These calculated values have been blurred a little, so none is exact

{"formula": "baddeleyite-type HfO2", "case": "La at a site normally held by Hf adjacent to Ta occupying one Hf site", "xc": "approximate HSE06", "remark": "the host may rearrange around La_Hf–Ta_Hf(+2); the host may rearrange around La_Hf(+1)", "complex binding energy, La_Hf(+1) + Ta_Hf(+1) → La_Hf–Ta_Hf(+2) [eV]": -0.09}
{"formula": "Al2O3", "case": "mobile interstitial Ta, q = +5, corundum", "xc": "approximate r2SCAN", "remark": "1 of the search's elastic bands or relaxations gave no result, which could hide a lower path; In r2SCAN a form with the displaced host atom further from the guest, or the host further rearranged, lies up to 0.3 eV below the lowest compact form", "long-range migration barrier (along [0 0 1]) [eV]": 5.29}